At the ML-r2SCAN level, MgWIr2 (space group Fm-3m, #225) shows a plasma frequency ω_p of 4.49 eV. At the ML-r2SCAN level, CaNd7Y2Ga2 (space group R-3m, #166) shows a plasma frequency ω_p of 2.08 eV. At the ML-r2SCAN level, Sc7FeNi9Ge4 (space group P4/mmm, #123) shows a plasma frequency ω_p of 2.70 eV. According to ML-r2SCAN, Ca4La3ZrZn12 (space group Cmcm, #63) has a plasma frequency ω_p of 2.39 eV. At the ML-r2SCAN level, Ti20V3Zn9 (space group P2/m, #10) shows a plasma frequency ω_p of 1.41 eV. According to ML-r2SCAN, Ti2V3Al2 (space group C2/m) has a plasma frequency ω_p of 1.91 eV. At the ML-r2SCAN level, LaSi2 (space group P6/mmm, #191) shows a plasma frequency ω_p of 6.07 eV. According to ML-r2SCAN, Ge5Ir6Al (space group Immm, #71) has a plasma frequency ω_p of 5.35 eV. At the ML-r2SCAN level, Ta3Mn4V4 (space group Immm, #71) shows a plasma frequency ω_p of 3.09 eV. At the ML-r2SCAN level, Na5SCl2 (space group Cm, #8) shows a plasma frequency ω_p of 1.62 eV. At the ML-r2SCAN level, Sc2FeCoRu2Sb2 (space group P-4m2, #115) shows a plasma frequency ω_p of 2.27 eV. According to ML-r2SCAN, IrV2O7 (space group P2_1/m, #11) has an unscreened plasma frequency ω_p from the r²SCAN functional of 1.08 eV.